Br4 K6 O2 in No. 167 | ML-r2SCAN+rVV10 (remark: without LO-TO splitting) | highest zone-center phonon frequency 494 cm-1